A fitted model's guesses for materials that may not exist:

Crystal  Space group  Theory  Permittivity at 633 nm (ε2)
Ca₂Mg₂Cu₃Ag₃Pd₂  R3m, rhombohedral  ML-r2SCAN meta-GGA  6.8